{"compound": "ZnBiGaTe2S2", "space_group": "C2", "method": "ML-r2SCAN+rVV10", "hole density of states mass [m_e]": 1.2}
{"compound": "monoclinic Br2FInPd", "space_group": "No. 11", "method": "ML-r2SCAN+rVV10", "hole density of states mass [m_e]": 2.7}
{"compound": "RbGe3As3", "space_group": "Pnma", "method": "ML-r2SCAN+rVV10", "hole density of states mass [m_e]": 1.3}
{"compound": "monoclinic ordered K0.5Li0.5FeMo2O8", "space_group": "No. 15", "method": "ML-r2SCAN", "hole density of states mass [m_e]": 11}
{"compound": "triclinic C24H20N2O10", "space_group": "No. 1", "method": "ML-r2SCAN+rVV10", "hole density of states mass [m_e]": 9}
{"compound": "MnTi3Sb2(PO4)6", "space_group": "R3", "method": "ML-r2SCAN+U", "hole density of states mass [m_e]": 16}
{"compound": "monoclinic C10H8Cl2V2Pd", "space_group": "No. 15", "method": "ML-r2SCAN+rVV10", "hole density of states mass [m_e]": 12}
{"compound": "cubic ordered Hg0.125Cd0.875Se", "space_group": "No. 216", "method": "ML-r2SCAN+rVV10", "hole density of states mass [m_e]": 2.0}
{"compound": "monoclinic FInMgO2", "space_group": "No. 11", "method": "ML-r2SCAN", "hole density of states mass [m_e]": 7}
{"compound": "monoclinic Ba4F15InZn", "space_group": "No. 15", "method": "ML-r2SCAN", "hole density of states mass [m_e]": 12}
{"compound": "NaAcSe2", "space_group": "I41/amd", "method": "ML-r2SCAN+rVV10", "hole density of states mass [m_e]": 3.5}
{"compound": "rhombohedral EuH6Si", "space_group": "No. 166", "method": "ML-r2SCAN", "hole density of states mass [m_e]": 11}
{"compound": "NaB5N5(PF6)", "space_group": "P1", "method": "ML-r2SCAN+rVV10", "hole density of states mass [m_e]": 6}
{"compound": "C2H8CoMoSi2O4", "space_group": "P21/c", "method": "ML-r2SCAN+rVV10", "hole density of states mass [m_e]": 11}
{"compound": "tetragonal CdF8HfLi2", "space_group": "No. 82", "method": "ML-r2SCAN", "hole density of states mass [m_e]": 29}
{"compound": "monoclinic BiNdO3", "space_group": "No. 11", "method": "ML-r2SCAN", "hole density of states mass [m_e]": 3.0}
{"compound": "monoclinic C2H10BrN2O2P", "space_group": "No. 4", "method": "ML-r2SCAN+rVV10", "hole density of states mass [m_e]": 10}
{"compound": "monoclinic CaGe3O24Sr2Ta6", "space_group": "No. 15", "method": "ML-r2SCAN", "hole density of states mass [m_e]": 8}
{"compound": "orthorhombic F6LaTi", "space_group": "No. 71", "method": "ML-r2SCAN+U", "hole density of states mass [m_e]": 15}
{"compound": "Ce2Er2ZnCu2SnS10", "space_group": "P1", "method": "ML-r2SCAN", "hole density of states mass [m_e]": 14}
{"compound": "orthorhombic AlBaF10Ta", "space_group": "No. 63", "method": "ML-r2SCAN", "hole density of states mass [m_e]": 12}
{"compound": "K3V6N11", "space_group": "P4132", "method": "ML-r2SCAN", "hole density of states mass [m_e]": 5}
{"compound": "monoclinic CoO7V2", "space_group": "No. 12", "method": "ML-r2SCAN+U", "hole density of states mass [m_e]": 6}
{"compound": "monoclinic Cl4INaTc", "space_group": "No. 12", "method": "ML-r2SCAN+U", "hole density of states mass [m_e]": 4}
{"compound": "monoclinic AgNdO12P4", "space_group": "No. 14", "method": "ML-r2SCAN", "hole density of states mass [m_e]": 19}
{"compound": "orthorhombic B2LiNbO6", "space_group": "No. 31", "method": "ML-r2SCAN", "hole density of states mass [m_e]": 7}
{"compound": "rhombohedral BaF6Rh", "space_group": "No. 148", "method": "ML-r2SCAN", "hole density of states mass [m_e]": 15}
{"compound": "Bi6TcO12", "space_group": "R-3", "method": "ML-r2SCAN", "hole density of states mass [m_e]": 6}
{"compound": "trigonal NiO6PbTe", "space_group": "No. 163", "method": "ML-r2SCAN+U", "hole density of states mass [m_e]": 11}
{"compound": "tetragonal AsCsMg4Sb2", "space_group": "No. 123", "method": "ML-r2SCAN+rVV10", "hole density of states mass [m_e]": 2.2}
{"compound": "triclinic Ca2Nb2O8", "space_group": "No. 2", "method": "ML-r2SCAN", "hole density of states mass [m_e]": 7}
{"compound": "rhombohedral Br7NaPb2", "space_group": "No. 166", "method": "ML-r2SCAN", "hole density of states mass [m_e]": 7}